Rough figures, taken from calculations and perturbed at random

We ran approximate HSE06 on P on C's site next to interstitial F in 4H-SiC (P63mc) and found that its binding energy for Fermi level at the conduction band minimum (> 0 is attractive) is 0.76 eV.

We ran approximate HSE06 on the N-Ta pair (N_O–Ta_Hf) in HfZrO4 (Pc) (long-range-ordered alloy) (remark: some electrons of N_O–Ta_Hf(-4) may be the host's own; some electrons of Ta_Hf(-3) may be the host's own) and found that its binding energy for N_O′ + Ta_Hf′′′ → (N_O-Ta_Hf)′′′′ (> 0 is attractive) is -0.32 eV.

We ran approximate HSE06 on the C-Sn pair (C_Si–Sn_Si) in diamond cubic Si (Fd-3m) and found that its binding energy for Fermi level at the valence band maximum (> 0 is attractive) is 0.19 eV.

We ran approximate HSE06 on the Ti-H pair (Ti_Hf–H_i) in ferroelectric orthorhombic HfO2 and found that its binding energy for Ti_Hf′ + H_i′ → (Ti_Hf-H_i)′′ (> 0 is attractive) is 0.16 eV.

When the C-Cu pair (C_O–Cu_i) in α-Al2O3 is calculated with approximate HSE06 (remark: the host may rearrange around C_O–Cu_i(+3); a level of C_O–Cu_i may be missing), the binding energy for C_O^{••} + Cu_i^{•} → (C_O-Cu_i)^{•••} (> 0 is attractive) is 0.72 eV.

When the Be-In pair (Be_Ga–In_Ga) in wurtzite GaN is calculated with approximate HSE06, the binding energy for Be_Ga′ + In_Ga^{×} → (Be_Ga-In_Ga)′ (> 0 is attractive) is 0.04 eV.

We ran approximate HSE06 on the Mg-vacancy pair (Mg_Al–V_Al) in 2H-AlN (remark: Mg_Al–v_Al(+2) can rearrange into a lower defect; the host may rearrange around Mg_Al–v_Al(+2); Mg_Al–v_Al can rearrange into a lower defect; v_Al can rearrange into a lower defect) and found that its binding energy for Mg_Al^{×} + V_Al^{•} + h⁺ → (Mg_Al-V_Al)^{••} (> 0 is attractive) is 0.37 eV.

We ran approximate HSE06 on the C-Sn pair (C_O–Sn_Ga) in monoclinic Ga2O3 and found that its binding energy for C_O^{×} + Sn_Ga^{•} → (C_O-Sn_Ga)^{•} (> 0 is attractive) is -0.11 eV.